Estimated by a model fitted to DFT

crystal  symmetry  case  method  migration barrier [eV]
InP  F-43m  Al migration by the interstitial mechanism, zinc-blende, charge +3  estimated HSE  1.62
wurtzite beryllium oxide  -  migration of the tantalum interstitial, charge state +3  ML-HSE  1.96
θ-alumina  -  diffusion of the P_O-Va_O complex, charge state +1  surrogate r²SCAN  2.87
Si3N4  P63/m  Sb migration by the interstitial mechanism, β-phase, charge -1  ML-r²SCAN  0.35
rock-salt zirconium nitride  -  diffusion of the Re_Zr-Va_Zr complex  surrogate r²SCAN  4.03
zinc telluride (ZnTe)  -  diffusion of the Ta_Zn-Va_Zn complex, charge state -1  surrogate r²SCAN  1.56
α-quartz silica  -  diffusion of the N_O-Va_O complex, charge state +3  ML-r²SCAN  3.33
monoclinic zirconia  -  migration of the ruthenium interstitial, charge state 0  ML-HSE  2.53
ordered zinc-blende Si0.5Ge0.5  -  migration of the tantalum interstitial, charge state +3  estimated HSE  1.92
aluminum nitride (AlN)  -  diffusion of the Li_Al-Va_Al complex, charge state -5  ML-estimated HSE  2.2
niobium (Nb)  -  migration of the fluorine interstitial  surrogate r²SCAN  0.74
β-gallium oxide  -  migration of the tantalum interstitial, charge state +2  ML-estimated r²SCAN  1.21